At the ML-r²SCAN level, the a-SiO2/a-HfO2 interface with Ho–In oxide interlayer (cation ratio 50:50) (remark: a learned potential made the glass; this method failed a lab check; the HfO2 is largely crystalline) shows a threshold voltage shift of -0.225 V.

According to ML-r2SCAN with HSE06 band edges, the Li_Zn defect in ordered ZnSe0.25S0.75 in P-43m (at the chemical potential limit most favorable to the defect) (remark: further charges may be stable) has a defect formation enthalpy with the Fermi energy at midgap of -0.07 eV.

According to ML-r²SCAN, HfTiNb4S18 in Pm has an E_f of -1.06 eV per atom.

According to ML-r2SCAN+rVV10 with HSE06 band edges, Y (0001)/YF3 (111) (β-YF3 structure) has an electron injection barrier of 2.60 eV.

According to ML-r2SCAN with HSE06's shift, amorphous Sn59Ge24In17 oxide (remark: a learned potential made the glass; this method failed a lab check) has an estimated optical band gap (Tauc) of 2.43 eV.

According to ML-r²SCAN, the (102) TmSc4Ag5 surface in P4/mmm has a WF of 3.51 eV.

According to ML-r²SCAN, the (111) RbNa2P surface in Fm-3m has an IP of 1.82 eV.

At the ML-r2SCAN with HSE06's shift level, amorphous SbSe (remark: a learned potential made the glass; this method failed a lab check) shows an estimated optical band gap (Tauc) of 0.89 eV.

At the ML-r²SCAN level, Zr3La4C6 in R-3m (remark: without LO-TO splitting) shows a highest Γ-point phonon frequency of 627 cm⁻¹.

At the ML-HSE level, Cs3B2Br9 in P-3m1 shows a high-frequency dielectric constant of 2.94.

According to ML-HSE, Ga4GeBi2S in I-42m has an estimated Eg of 0.00 eV.

At the ML-r2SCAN with HSE06 band edges level, Zr5Ge3 on top of O-terminated diamond (100) (remark: this method failed a lab check) shows an electron injection barrier of 3.20 eV.